Output of a DFT surrogate for known or invented materials (not simulated directly):

| Crystal | Space group | System | Theory | Remark | Result |
|---|---|---|---|---|---|
| PtPS | P-3m1 | - | ML-r2SCAN | - | estimated bandgap energy 0.4 eV |
| Be4In3AlB4S16 | P-4, tetragonal | - | ML-r2SCAN+rVV10 | - | effective mass of holes 1.5 mₑ |
| V-Co-W compound V5Co5W | P-3m1, trigonal | (0001) surface plane | ML-r2SCAN | - | adsorption energy of H2O calculated with the r²SCAN functional -0.9 eV |
| FeBSe3 | Pnma, orthorhombic | - | ML-r2SCAN+rVV10 | without LO-TO splitting | highest-frequency Γ mode without LO–TO splitting 758 cm⁻¹ |
| Fr2ZnGeTe2Se2 | C2 | neutral Te vacancy, Te-rich | ML-r2SCAN+rVV10 | - | ΔEf 1.4 eV |
| BeZnSi2P4 | I-4, tetragonal | (130) surface plane, from the bulk band edges | ML-r2SCAN | - | ionization potential 5.7 eV |
| Ir-In compound IrIn5 | Cmmm, orthorhombic | (010) surface plane | an ML model of the study of adsorption in HSE06+D4 (starting from r2SCAN's structures) | - | HSE06-D4 Ead of H 0.1 eV |
| PS2 | R3m, rhombohedral | - | ML-r2SCAN+rVV10 | - | effective mass of holes 1.0 mₑ |
| Ni-Ir compound Ni2Ir | Immm, orthorhombic | - | ML-r2SCAN | - | bulk elastic modulus 255 GPa |
| Bi5SnNbWO15 | C2 | - | ML-r2SCAN | - | effective mass of holes 4 mₑ |
| orthorhombic indium orthovanadate | - | vanadium vacancy defect (Va_V) | ML-HSE06 | further charges may be stable | (0/−) CTL above the VBM 2.8 eV |
| ZrS2 (0001) (P-3m1) on top of ZrO2 (100) (Pca21) | - | - | ML-r2SCAN+rVV10 with HSE06 band edges | - | hole barrier from ZrS2 into ZrO2 1.3 eV |
| amorphous Hf50Al37Si13 oxide | - | - | ML-r2SCAN with HSE06's shift | a learned potential made the glass; this method failed a lab check | estimated Tauc gap 5.8 eV |
| Y11Te4P3S2 | P63/mcm, hexagonal | - | ML-r2SCAN | - | unscreened plasma frequency 2.1 eV |
| Rb2Ca2LuMn3Zn2S10 | P-6m2 | Mn and Lu on each other's sites, charge: 0 | ML-r2SCAN | - | total energy change on exchanging the positions of two nearby atoms 0.6 eV |
| Ti-Zn-Al compound Ti2ZnAl | P4/mmm, tetragonal | (210) surface plane | ML-r2SCAN | - | vacuum work function 4.1 eV |
| BaYAgTeS2 | P212121, orthorhombic | - | ML-HSE06 | - | clamped-ion dielectric permittivity ε(∞) 6.4 |
| Ca5Si3 contact on β-Ga2O3 (100) | - | - | ML-r2SCAN | - | areal energy density of the interface -3.0 J m⁻² |
| rubidium strontium bismuth oxide RbSrBiO3 | P213, cubic | - | ML-r2SCAN | - | modulus of rigidity 12 GPa |
| Ba2ZnO3 | C2/c | Li on Zn's site | ML-r2SCAN with HSE06 band edges | further charges may be stable | (0/−) CTL above the VBM 0.8 eV |
| Rh alloyed with Be (T = 600 K) | - | - | ML-r2SCAN | - | Gibbs free energy of grain boundary segregation -0.6 eV |
| Nb-Mn-Ga compound NbMn2Ga5 | P4/mmm, tetragonal | - | ML-r2SCAN | - | estimated bandgap energy 0.0 eV |
| amorphous Se94Y6 oxynitride with 9% N | - | - | ML-r2SCAN | a learned potential made the glass | estimated band gap (tail states included) 2.7 eV |
| ZnMnSeS | R3m, rhombohedral | - | ML-r2SCAN | without LO-TO splitting | highest-frequency Γ mode without LO–TO splitting 297 cm⁻¹ |